Estimates from a network trained on simulations for real and hypothetical materials (not first-principles results):

[ML-r2SCAN meta-GGA] monoclinic La₁₃Tl₉CoSn₂ (space group C2/m): ωp = 1.5 eV
[ML-r2SCAN meta-GGA] amorphous Te53Bi47 oxide (remark: a learned potential made the glass): dielectric constant κ (static) = 26
[an ML model of the study of a defect (r2SCAN+rVV10, against HSE06's band edges)] trigonal CuScS₂ (space group P3m1), hydrogen interstitial (Hᵢ) (remark: further charges may be stable): formation energy of the defect with the Fermi level at mid-gap, under growth conditions that favour it = 1.9 eV
[ML-r2SCAN meta-GGA] rhombohedral Rb(O₂)₄ (space group R-3m) (remark: without LO-TO splitting): highest optical phonon frequency at Γ = 1519 cm^-1
[ML-r2SCAN meta-GGA] glassy Ti₀.₃₉Al₀.₃₃Si₀.₂₈O₁.₈₃ (remark: a learned potential made the glass): predicted electronic gap counting tail states = 3.0 eV
[ML-r2SCAN meta-GGA] amorphous Al50As23Ta15Y12 oxide (remark: a learned potential made the glass): E_form = -2.9 eV/atom
[ML-r2SCAN meta-GGA] hexagonal Sc₇GaMo₃O₁₃ (space group P6₃/mmc): elastic shear modulus = 72 GPa
[ML-r2SCAN+rVV10 with HSE06 band edges] W (110)/MoO₃ (100) stack: Ec − EF at the interface = 0.3 eV
[an ML model of an optimally tuned hybrid with spin-orbit coupling] monoclinic Ca₂InF₇ (space group P2₁/c): predicted bandgap = 10.4 eV
[ML-r2SCAN+rVV10] orthorhombic C₁₂H₁₈F₄O₆ (space group P2₁2₁2): K0 = 15 GPa
[ML-r2SCAN+rVV10] SiAg5BiS6 (space group C2): mean κ_lat at 300 K with no phonon–isotope scattering (r2SCAN phonon BTE) = 0.3 W m-1 K-1
[ML-r2SCAN with HSE06 band edges] CdInGaO4 (space group Cmcm), Mn on Cd's site (remark: further charges may be stable): (+/0) donor level above the valence band = 1.3 eV
[ML-r2SCAN+rVV10] tetragonal Ba₄BiP (space group P4/mmm): predicted bandgap = 0.0 eV
[ML-r2SCAN+rVV10] ML PbI₂ in contact with PtTe₂: unrelaxed W_sep = 0.2 J/m²
[ML-r2SCAN with HSE06 band edges] rhombohedral Sc₃InSe₆ (space group R3), iron on the scandium site (Fe_Sc), in the growth environment that most promotes this defect (remark: further charges may be stable): defect formation enthalpy with the Fermi energy at midgap = 0.5 eV
[ML-r2SCAN+U+rVV10] Ba2CuScO4 (space group P4/mmm), (101) surface: valence band maximum below the vacuum level = 3.4 eV
[ML-r2SCAN+rVV10 with HSE06 band edges] Ir (001)/GaN (11−20) stack: Ec − EF at the interface = 1.5 eV
[ML-r2SCAN+U] monoclinic SnMn(NbO₄)(OH) (space group P2₁/c): hole eff. mass = 8 m_e
[ML-r2SCAN+rVV10 with HSE06 band edges] triclinic Sb₂S₃ (space group P-1), fluorine on the sulfur site (F_S), in the growth environment that most promotes this defect (remark: further charges may be stable): defect formation enthalpy with the Fermi energy at midgap = 0.8 eV
[ML-r2SCAN with HSE06's shift] glassy Bi₀.₄₅Ge₀.₄₃Sb₀.₁₂ (remark: a learned potential made the glass; this method failed a lab check): predicted optical band gap (Tauc) = 0.4 eV
[ML-r2SCAN meta-GGA] Ru₃Ir on top of amorphous HfO₂ (remark: a learned potential made the glass; this method failed a lab check): eWF = 4.4 eV
[ML-r2SCAN meta-GGA] LuPd3 (space group Pm-3m), Pd and Lu on each other's sites, charge: 0: swap energy ΔE_swap for two nearby atoms = 2.9 eV
[ML-r2SCAN+rVV10 with HSE06 band edges] Fe (110)/Si₂N₂O (010) stack: Ec − EF at the interface = 3.9 eV
[ML-r2SCAN meta-GGA] NbIr3 on c-BN(001): interface energy per unit area = 4.5 J/m²